Predictions of a model fitted to DFT for possibly hypothetical materials (not first-principles results)

Calculations on BaSnSeS in P63mc with ML-r2SCAN+rVV10 yield a shear modulus of 14.4 GPa.
With ML-DFT-r2SCAN, we obtain for the (001) Ta$_{2}$HfSc$_{3}$N$_{6}$ surface in Cmcm a work function of 3.24 eV.
Calculations on $\mathrm{I_{O}}$ in Bi$_{2}$HoO$_{4}$I in P4/mmm (growth conditions giving the lowest defect formation energy) with ML-r2SCAN with HSE06 band edges (remark: further charges may be stable) yield a formation energy with Fermi level in mid gap of 4.48 eV.
With ML-r2SCAN with HSE06 band edges, we obtain for $\mathrm{Co_{Cd}}$ in CdCu$_{2}$SiSe$_{2}$S$_{2}$ in C2 (remark: further charges may be stable) a transition level above valence band (+1/0) of 0.08 eV.